According to ML-r²SCAN+U, CoMn4La2Ca3O15 in Pnma has a lowest plasma frequency of 1.4 eV.
At the ML-r2SCAN meta-GGA level, Li2(SH)(SeH) in Pm shows a hole density of states mass of 2.0 m_e.
According to ML-r2SCAN meta-GGA, AcO4N in P-62c has a Young's modulus of 74 GPa.
At the ML-r2SCAN meta-GGA level, Al2Si12IrPd in P42/mmc shows a universal anisotropy index of 0.3.